Surrogate-model predictions

{"compound": "film of PdHg(101) on ε-GaSe(0001)", "method": "ML-estimated r2SCAN+rVV10", "remark": "this method failed a lab check: work of separation", "W_sep [J m-2]": 0.45}
{"compound": "film of PtTe(0001) on Ti2AlN(0001)", "method": "ML-estimated r2SCAN+rVV10", "W_sep [J m-2]": 2.67}
{"compound": "film of Cu(110) on CaF2(110)", "method": "ML-estimated r2SCAN+rVV10", "remark": "this method failed a lab check: work of separation", "W_sep [J m-2]": 0.61}
{"compound": "film of Zn2SnO4(001) [spinel (100)] on Ba2PbO4(001)", "method": "ML-estimated r2SCAN+rVV10", "W_sep [J m-2]": 1.74}
{"compound": "film of TaSb2(001) on trigonal SiO2(10-10)", "method": "ML-estimated r2SCAN+rVV10", "remark": "this method failed a lab check: work of separation", "W_sep [J m-2]": 3}
{"compound": "film of MgTe2(100) on SrZrN2(10-14)", "method": "ML-estimated r2SCAN+rVV10", "W_sep [J m-2]": 0.71}
{"compound": "film of ScB2(11-20) on TiN(100)", "method": "ML-estimated r2SCAN+rVV10", "W_sep [J m-2]": 2.24}
{"compound": "film of Sc3InN(100) on TiO2(100) [P4_2/mnm]", "method": "ML-estimated r2SCAN+rVV10", "remark": "this method failed a lab check: work of separation", "W_sep [J m-2]": 2.26}
{"compound": "I4/mcm Ta2Ni(110) on R3m GeTe(11-20)", "method": "ML-estimated r2SCAN+rVV10", "remark": "this method failed a lab check: work of separation", "W_sep [J m-2]": 3.18}
{"compound": "film of CoS2(100) on Cu2CdSnTe4(001)", "method": "ML-estimated r2SCAN+rVV10", "remark": "this method failed a lab check: work of separation", "W_sep [J m-2]": 0.54}
{"compound": "film of SrS2(112) on NbBO4(110)", "method": "ML-estimated r2SCAN+rVV10", "W_sep [J m-2]": 0.74}
{"compound": "film of MoB2(01-12) on PtTe2(0001)", "method": "ML-estimated r2SCAN+rVV10", "W_sep [J m-2]": 1.53}
{"compound": "film of Fe3Si(111) on Gd2BiO2(101)", "method": "ML-estimated r2SCAN+rVV10", "W_sep [J m-2]": 2.44}
{"compound": "film of SrHCl(001) on SrCaGe(001)", "method": "ML-estimated r2SCAN+rVV10", "W_sep [J m-2]": 0.35}
{"compound": "Im-3m Li(110) on Fm-3m Ni(100)", "method": "ML-estimated r2SCAN+rVV10", "W_sep [J m-2]": 2.51}
{"compound": "Al3Sc(111) on TaC(110) (rock salt structure)", "method": "ML-estimated r2SCAN+rVV10", "remark": "this method has passed no lab check, and failed one on pairs that react", "W_sep [J m-2]": 3.65}
{"compound": "film of K2PdCl4(100) on Na2S(111)", "method": "ML-estimated r2SCAN+rVV10", "W_sep [J m-2]": 0.46}
{"compound": "film of Ti3SiC2(10-12) on Zn2SnO4(001) [spinel (100)]", "method": "ML-estimated r2SCAN+rVV10", "remark": "this method failed a lab check: work of separation", "W_sep [J m-2]": 2.14}
{"compound": "Fm-3m LaMg3(100) on Fd-3m LiZn(111)", "method": "ML-estimated r2SCAN+rVV10", "W_sep [J m-2]": 1.4}
{"compound": "film of ZrRu(111) on Ti3SiC2(0001)", "method": "ML-estimated r2SCAN+rVV10", "W_sep [J m-2]": 4.78}
{"compound": "Ce(001)/molybdite-structured MoO3(100)", "method": "ML-estimated r2SCAN+rVV10", "remark": "this method failed a lab check: a work of adhesion's change between two substrates", "W_sep [J m-2]": 4.69}
{"compound": "film of FeAl3Si2(001) on V2AlC(0001)", "method": "ML-estimated r2SCAN+rVV10", "W_sep [J m-2]": 4.13}
{"compound": "film of TaB(010) on SrMg2Sb2(0001)", "method": "ML-estimated r2SCAN+rVV10", "remark": "this method failed a lab check: work of separation", "W_sep [J m-2]": 2.21}
{"compound": "film of Nb3B4(001) on YScO3(001)", "method": "ML-estimated r2SCAN+rVV10", "remark": "this method failed a lab check: work of separation", "W_sep [J m-2]": 2.51}
{"compound": "Al(111)/bismite-structured Bi2O3(010)", "method": "ML-estimated r2SCAN+rVV10", "remark": "this method failed a lab check: a work of adhesion's change between two substrates", "W_sep [J m-2]": 0.97}
{"compound": "film of MgH2(101) on rhombohedral Ga2O3(10-11)", "method": "ML-estimated r2SCAN+rVV10", "W_sep [J m-2]": 2.19}
{"compound": "I4/mcm Hf2Ge(211) on I4/mmm NbPd3(101)", "method": "ML-estimated r2SCAN+rVV10", "W_sep [J m-2]": 4.08}
{"compound": "film of Ti3Al(0001) on Ag3Sn(001)", "method": "ML-estimated r2SCAN+rVV10", "W_sep [J m-2]": 2.92}
{"compound": "film of TiRe(110) on Dy(10-10)", "method": "ML-estimated r2SCAN+rVV10", "W_sep [J m-2]": 3.34}
{"compound": "film of PdGe(011) on Pd(100)", "method": "ML-estimated r2SCAN+rVV10", "W_sep [J m-2]": 3.43}
{"compound": "film of Ba2In2O5(100) on Li3TaO4(001)", "method": "ML-estimated r2SCAN+rVV10", "W_sep [J m-2]": 1.77}
{"compound": "Pnma Sb2S3(101) on Fm-3m KH(100)", "method": "ML-estimated r2SCAN+rVV10", "W_sep [J m-2]": 0.38}